ML-r2SCAN+rVV10 predicts that monoclinic H2HfTe2 (space group C2/m) has an interband ε2 (1.25 eV) of 6.2.

ML-r²SCAN predicts that tetragonal InNbV2 (space group P4/mmm) has an interband ε2 (1.25 eV) of 26.5.

ML-r²SCAN predicts that trigonal GaLa2Zr3 (space group P-3m1) has an interband ε2 (1.25 eV) of 39.9.

ML-r²SCAN predicts that La3Sc2Zn19RhAu12 (space group P3m1) has an interband ε2 (1.25 eV) of 33.4.

ML-r²SCAN gives hexagonal Mg6Sc2Y (space group P6/mmm) an interband ε2 (1.25 eV) of 23.2.

ML-r²SCAN gives orthorhombic Ge2RhYb (space group Immm) an interband ε2 (1.25 eV) of 23.2.

ML-r²SCAN predicts that rhombohedral CaCo9K2 (space group R-3m) has an interband ε2 (1.25 eV) of 23.1.

ML-r²SCAN predicts that La2Zn2Al (space group P4/mbm) has an interband ε2 (1.25 eV) of 32.6.